# Machine-learning estimates for known or invented materials (not calculations)

[ML-HSE06 + spin-orbit coupling] InAlSb (In fraction 0.375)/InAlSb (In fraction 0.875) interface, (110) orientation, at the in-plane lattice constant of InAs (remark: this method failed a lab check): VBM of the first layer relative to the second layer = -0.36 eV
[ML-DFT (r2SCAN)] Cs2Ti7O15 (C2/m, #12), (1 1 0)-oriented surface: surface energy = 0.66 J m-2
[ML-r2SCAN+rVV10 with HSE06 band edges] Au(111) on MgTiO3(10−14) (ilmenite structure): φ_Bn = 1.78 eV
[ML-r2SCAN+rVV10 with HSE06 band edges] Fm-3m SnF3(111) on P-4m2 InGaSb2(112) [zincblende (110)]: VBM of the film relative to the substrate = -2.98 eV